Values estimated by a neural network for known or invented materials (not first-principles results):

(103) tetragonal Ca2SF2 surface (space group I4/mmm, no. 139)
functional: ML-r2SCAN
surface energy σ: 0.62 J m⁻²